Properties predicted by machine learning for known or invented materials:

With ML-DFT (r2SCAN), we obtain for Ca6GaSn in Pnna a compression modulus of 25.8 GPa.
Calculations on NdS(100) deposited on Nb4N5(001) with ML-r2SCAN+rVV10 (remark: this method failed a lab check) yield a W_sep of 1.33 J m⁻².
With ML-r2SCAN+rVV10 with HSE06 band edges, we obtain for the Ta2B(001)/Dy2O3(110) interface (remark: this method failed a lab check; 4f levels left out) a φ_Bn of 1.19 eV.
Calculations on Rb6Sn2GeTe12Pd3 in I222 with ML-r2SCAN+rVV10 yield an effective mass of electrons of 0.60 mₑ.
Calculations on Sr3Sc8Cu15Te12S in R-3m with ML-DFT (r2SCAN) yield a plasma frequency of 1.92 eV.
With ML-DFT (r2SCAN), we obtain for ZnHfN in P1 an estimated energy band gap of 0.00 eV.
Calculations on CuGaS2(110) deposited on Tm(10-10) with ML-r2SCAN+rVV10 (remark: this method failed a lab check) yield a W_sep of 2.85 J m⁻².
Calculations on the (110) surface plane of niobium sesquioxide (Nb2O3) in P4/mmm with ML-DFT (r2SCAN) yield a surface formation energy of 1.03 J m⁻².
Calculations on PuUI3Br3 in P3 with ML-hybrid DFT (HSE06) yield an estimated energy band gap of 1.94 eV.
Calculations on the (110) AgSc8 surface in I4/mmm with ML-RPBE yield an oxygen adsorption energy calculated with the RPBE functional of -3.59 eV.
With ML-hybrid DFT (HSE06), we obtain for the (101) Ca3CrO5 surface in P4/nmm (from the bulk band edges) an ionization energy of 5.28 eV.
Calculations on a La-for-Cd substitution in cadmium telluride (CdTe) in P6422 with ML-r2SCAN+rVV10 with HSE06 band edges (remark: further charges may be stable) yield a (+/0) donor level above the valence band of 0.92 eV.
With ML-r2SCAN+rVV10, we obtain for the (010) CuInZrTe3 surface in Cmcm a surface formation energy of 0.25 J m⁻².
With an ML model of a learned potential, we obtain for 56.1GeO2·25.2Al2O3·18.7Sc2O3 glass a volumetric mass density of 3.51 g/cc.
With ML-r2SCAN+rVV10 with HSE06 band edges, we obtain for the 1L-phosphorene/Sc(10-10) interface (remark: this method failed a lab check) a φ_Bn of 1.03 eV.
With ML-r2SCAN with HSE06's shift, we obtain for amorphous Hf50La39Si11 oxynitride with 12% N (remark: a learned potential made the glass; this method failed a lab check) an estimated Tauc gap of 4.29 eV.
With an ML model of a dielectric-dependent hybrid+SOC, we obtain for the β-Al0.5In0.25Ga1.25O3–β-(Al0.25Ga0.75)2O3 heterointerface, coherently strained to (010)-oriented β-Al0.75In0.25GaO3 (remark: this method failed a lab check) a band offset VBM(β-Al0.5In0.25Ga1.25O3) − VBM(β-Al0.5Ga1.5O3) of 0.03 eV.
With ML-DFT (r2SCAN), we obtain for PbZn15Si8O32 in P1 (at 300 K) a k_L (no isotope scattering) of 2.62 W m⁻¹ K⁻¹.
Calculations on the Al2O3–SbCr interface with ML-DFT (r2SCAN) (remark: a learned potential made the glass) yield a work of separation W_sep without relaxation of 0.24 J m⁻².
With ML-DFT (r2SCAN), we obtain for Ag2MgCr2O8 in Amm2 an ε_∞ of 4.75.
Calculations on SrSc2TiS6 in P212121 with ML-DFT (r2SCAN) yield an estimated energy band gap of 1.17 eV.
Calculations on amorphous Ge37As17Te46 with ML-r2SCAN with HSE06's shift (remark: a learned potential made the glass; this method failed a lab check) yield an estimated Tauc gap of 0.47 eV.
Calculations on the MgTe2(100)/BaSnO3(100) interface with ML-r2SCAN+rVV10 with HSE06 band edges yield a band offset VBM(MgTe2) − VBM(BaSnO3) of 2.59 eV.
Calculations on S on the Al site in Al2SeS in R3m with ML-r2SCAN with HSE06 band edges (remark: further charges may be stable) yield a (0/-) acceptor level above the valence band of 0.71 eV.